Learned estimates of DFT results for possibly hypothetical materials (not simulated directly).

Within ML-r²SCAN+rVV10 with HSE06 band edges, Fm-3m SnF3(111) on Pnma SrCaSn(001) is found to have a ΔE<sub>v</sub> (film relative to the substrate) of -3.41 eV.

Within ML-r²SCAN+rVV10 with HSE06 band edges, rhombohedral cadmium cyanamide (01-12) covered by monoclinic lanthanum oxyorthosilicate (100) is found to have a ΔE<sub>v</sub> (film relative to the substrate) of -1.34 eV.

Within ML-r²SCAN+rVV10 with HSE06 band edges, orthorhombic Sr<sub>3</sub>As<sub>4</sub>(010) covered by orthorhombic BaSiN<sub>2</sub>(010) is found to have a ΔE<sub>v</sub> (film relative to the substrate) of -0.33 eV.

tetragonal Bi<sub>2</sub>OS<sub>2</sub>(001) covered by cubic calcium fluoride (111) was studied in ML-r²SCAN+rVV10 with HSE06 band edges, where its ΔE<sub>v</sub> (film relative to the substrate) equals -4.40 eV.

orthorhombic La<sub>3</sub>TaO<sub>7</sub>(001) covered by cubic magnesium aluminate (110) was studied in ML-r²SCAN+rVV10 with HSE06 band edges, where its ΔE<sub>v</sub> (film relative to the substrate) equals -0.93 eV.

Within ML-r²SCAN+rVV10 with HSE06 band edges, cubic germanium(110) covered by orthorhombic yttrium chromite (100) is found to have a ΔE<sub>v</sub> (film relative to the substrate) of -2.84 eV.

Within ML-r²SCAN+rVV10 with HSE06 band edges, Pm-3m ScF3(110) on F-43m ZnS(110) is found to have a ΔE<sub>v</sub> (film relative to the substrate) of -4.65 eV.

P4/nmm AgLaOS(001) on P-3m1 HfS2(0001) was studied in ML-r²SCAN+rVV10 with HSE06 band edges, where its ΔE<sub>v</sub> (film relative to the substrate) equals 1.22 eV.